Crystal  Space group  System  Method  Result
NH4K5Zn4Sn5Se17  I-4m2, no. 119  (100) slab  ML-r2SCAN+rVV10  surface formation energy 0.35 J/m²
ScPt contact to AlGaAs2(110)  -  -  ML-r²SCAN  interfacial energy per unit area (γ_int) 0.37 J/m²